Estimates, from a fitted model

HfZnTa2O8 is associated with an ML-estimated static dielectric constant of 25.3.